Machine-learning estimates, not calculations

* 4H-SiC, As on C's site next to In on C's site: ML-predicted HSE06 (remark: shallow levels aren't counted) +3/+2 ionization level above the VBM 0.01 eV